Properties predicted by machine learning for real and hypothetical materials.

Calculations on Ag₄SeO₄ (I4/m) with ML-DFT (r2SCAN) yield a transverse sound speed of 1.17 km/s.
With ML-DFT (r2SCAN), we obtain for PdRu₃Ga₄ (Pmmm) a transverse sound speed of 3.0 km/s.
With ML-DFT (r2SCAN), we obtain for Hf₆WSn₂ (P6̄2m) a transverse sound speed of 2.0 km/s.
Calculations on Ti₂FeIr₂Pt₂ (C2) with ML-DFT (r2SCAN) yield a transverse sound speed of 2.6 km/s.
With ML-DFT (r2SCAN), we obtain for DyMo₂SbO₉ (C2/c) a transverse sound speed of 2.4 km/s.
Calculations on La₂Pd₃PtGa₄ (P4̄m2) with ML-DFT (r2SCAN) yield a transverse sound speed of 1.3 km/s.
Calculations on PrIrSbO (P4/nmm) with ML-DFT (r2SCAN) yield a transverse sound speed of 2.2 km/s.
Calculations on Na4AlNH4 (Cmc21) with ML-r²SCAN+rVV10 yield a transverse sound speed of 3.4 km/s.
With ML-DFT (r2SCAN), we obtain for Ti₂ZnGa₃ (Imm2) a transverse sound speed of 3.4 km/s.
Calculations on Sr₂Cu₂BiSb (P6̄m2) with ML-DFT (r2SCAN) yield a transverse sound speed of 2.3 km/s.
With ML-DFT (r2SCAN), we obtain for Hf₅Sc₆Pt₅ (Cmm2) a transverse sound speed of 1.9 km/s.
With ML-r²SCAN+rVV10, we obtain for ZrSi₂S₆ (P2₁/c) a transverse sound speed of 2.4 km/s.
Calculations on HfZr3MnNi5 (Amm2) with ML-DFT (r2SCAN) yield a transverse sound speed of 2.4 km/s.
Calculations on TlPdCl₃ (P3̄m1) with ML-r²SCAN+rVV10 yield a transverse sound speed of 1.2 km/s.
Calculations on ordered Cs₀.₅Rb₀.₅NbCu₃Se₄ (P1̄) with ML-r²SCAN+rVV10 yield a transverse sound speed of 1.6 km/s.
With ML-r²SCAN+U, we obtain for Cu₂NiGeO₅ (C2/m) a transverse sound speed of 3.0 km/s.
Calculations on Ti₃Ni₄Ge₂Hg₂ (Immm) with ML-DFT (r2SCAN) yield a transverse sound speed of 2.4 km/s.
With ML-DFT (r2SCAN), we obtain for Pd₅GeIn (P4/mmm) a transverse sound speed of 2.3 km/s.
Calculations on KBaTlGe (F4̄3m) with ML-DFT (r2SCAN) yield a transverse sound speed of 1.7 km/s.
With ML-r²SCAN+rVV10, we obtain for La₆Bi₅Se (C2/m) a transverse sound speed of 2.0 km/s.
With ML-DFT (r2SCAN), we obtain for SrCa₂Ta₆Pd₃ (P2₁/m) a transverse sound speed of 1.8 km/s.
With ML-DFT (r2SCAN), we obtain for BaCoGe₂ (Cmcm) a transverse sound speed of 2.3 km/s.
Calculations on ordered Zr₀.₈₇₅Ti₀.₁₂₅Te₂ (R3̄m) with ML-r²SCAN+rVV10 yield a transverse sound speed of 1.7 km/s.
With ML-DFT (r2SCAN), we obtain for Nb5WMo4 (P4/mmm) a transverse sound speed of 2.8 km/s.